Estimates from a network trained on simulations for real and hypothetical materials (not simulated directly):

ML-r2SCAN+rVV10 predicts that amorphous Zn69Mo17Ga14 oxide (remark: a learned potential made the glass) has an elastic modulus of 78 GPa.